These calculated values have been blurred a little, so none is exact

Within approximate HSE06, a single F interstitial in the first coordination shell of Ti occupying one Si site in 4H-SiC is found to have a binding energy evaluated at the conduction band's bottom of 0.72 eV. Within approximate HSE06, the 1NN complex of the In-on-Hf substitution with In occupying one Hf site in monoclinic HfO2 is found to have a pair binding energy at total charge -2 of -0.21 eV.